Machine-learning estimates (not simulated directly).

double perovskite NaLa$_2$RuO$_6$ was studied in ML-HSE06 hybrid DFT, where its electronic permittivity equals 4.71. Within ML-r²SCAN+rVV10 with HSE06 band edges, a $\mathrm{V_{Sb}}$ center in ordered Sb$_2$Se$_{0.5}$S$_{2.5}$ in Pmn2$_1$, #31 (at the defect's most favorable μ limit) (remark: further charges may be stable) is found to have a formation energy with Fermi level in mid gap of 0.64 eV. Within ML-r2SCAN meta-GGA, BiTeO4 in Cc is found to have a static dielectric constant of 37.1. Within ML-RPBE, the (001) surface of lanthanum selenide La$_{10}$Se$_{19}$ in P4$_2$/n, #86 is found to have an adsorption energy of Cl by RPBE of -0.26 eV. Within ML-r2SCAN meta-GGA, the (30$\bar{1}$) surface of magnesium zinc gallium selenide Mg$_8$Zn$_3$GaSe$_{12}$ in Cm, #8 is found to have a surface energy of 0.48 J/m². Within ML-r2SCAN meta-GGA, amorphous W63Zr23Si14 (remark: a learned potential made the glass; the modulus is about 15% above a fully relaxed glass's) is found to have a Young's modulus of 174 GPa. Within an ML model of a learned potential, amorphous SnTiYO$_x$ (Sn:Ti:Y = 50:25:25) is found to have a density of 4.77 g/cm³. La$_3$Fe on HfSiO$_4$ was studied in ML-r2SCAN meta-GGA (remark: a learned potential made the glass; this method failed a lab check), where its effective work function equals 3.70 eV. Within an ML model of a learned potential, amorphous La-Si-O-N (cation ratio La:Si = 59:41, N/(N+O) = 0.3) is found to have a density of 5.16 g/cm³. HgSiSe$_3$ in Pnma, #62 was studied in ML-r2SCAN meta-GGA, where its electronic permittivity by r2SCAN equals 7.01. amorphous Ge–As–Se (19 at.% Ge, 12 at.% As and 69 at.% Se) was studied in an ML model of a learned potential, where its density equals 3.99 g/cm³. BaCaSn5Ge3Pd in P2/m was studied in ML-r2SCAN meta-GGA, where its estimated band gap equals 0.00 eV.